Estimates, from a fitted model

ML-estimated highest optical phonon frequency [cm⁻¹]
CaCoAs2O7, 948
GdGaPt, 204
Cu4 I2 O3, 580
CBrO, 1926
Ba2 Mo1 S6 Zn1 [Fm-3m], 452
Mn1 O2 V1, 445
Cu5 Hf1 S2, 318
Ag1 Eu2 Sn3, 149
Ga1 Li1 Mg1 N2, 652
Sc1.9Lu0.1O3, 699
Mo1 O3 Sn1, 711
CuMn2GaO4, 676
Cl1 F6 Na1, 729
Ga1 Li1 O1, 584
Ba2 O6 Te1 Zn1, 717
Mg0.0256Fe0.2944Ti2S4, 395
Ge1 Pd1 Tb1, 221
EuY2Si2, 296
Ag1 S7 Si1 Y3, 538
Dy3 Mg1 Si1, 280
F9 Re1 Sr1 [P63/mmc], 814
F6 Si1 Sr1, 743
Cd1 Se3 Te1, 220
La2CuB4O10, 1419
Ag8SnTe6, 182
NdSbO4 [I41/amd], 767
Li2 Ta1, 422
CsP(GeO3)3 [P-6c2], 1135
Fe8.24Ni0.76S8, 385
HfV2S7, 473
Hf2 N3, 731
As1 Mn1 O7 Se1, 954